Approximate values from a learned model for known or invented materials:

We ran ML-r2SCAN with HSE06's shift on non-crystalline Hf₀.₅₄B₀.₃₃P₀.₁₃Ox (remark: a learned potential made the glass; this method failed a lab check) and found that its index of refraction (n) for 633 nm light is 1.837.
We ran ML-r2SCAN with HSE06's shift on non-crystalline Al₀.₆₅Ge₀.₂₆In₀.₀₉Ox (remark: a learned potential made the glass; this method failed a lab check) and found that its index of refraction (n) for 633 nm light is 1.752.
When non-crystalline Ga₀.₆₇Al₀.₂₃P₀.₀₆Mg₀.₀₄Ox is calculated with ML-r2SCAN with HSE06's shift (remark: a learned potential made the glass; this method failed a lab check), the index of refraction (n) for 633 nm light is 1.790.
When amorphous Si56Te35Ti9 oxynitride with 71% N is calculated with ML-r2SCAN with HSE06's shift (remark: a learned potential made the glass; this method failed a lab check), the index of refraction (n) for 633 nm light is 2.257.